Within ML-r2SCAN+D4, V6Po7MoSe7 (P4/m) is found to have a largest local moment of 1.8 Bohr magnetons.

Within ML-r2SCAN+U, Fe<sub>2</sub>(OH)<sub>3</sub>Br (C2/m, no. 12) is found to have a band-gap shift per unit pressure of 38 meV/GPa.

Cs<sub>4</sub>MoF<sub>10</sub> (Cm, no. 8) was studied in ML-DFT (r2SCAN), where its energy separation to the next conduction band equals 0.1 eV.

CsPuCl<sub>6</sub> (P-31c, no. 163) was studied in ML-r2SCAN+rVV10 shifted to the HSE06 gap, where its RI at 589 nm (polarization ⊥ c) equals 2.0.